Predictions of a model fitted to DFT for real and hypothetical materials:

monoclinic Cl2MoO (space group No. 14) was studied in ML-HSE06 hybrid DFT, where its predicted band gap E_g equals 1.8 eV.

K2NiPt3O6 (space group R-3m) was studied in ML-r²SCAN+U, where its bulk modulus equals 94 GPa.

F-43m YNiBi(110) on Pmn21 Ag3PS4(100) was studied in ML-r²SCAN+rVV10 (remark: this method failed a lab check), where its work of separation per unit area equals 1.4 J/m2.

amorphous Ba50P11Se39 was studied in ML-r²SCAN+rVV10 (remark: a learned potential made the glass), where its formation energy E_f equals -1.7 eV per atom.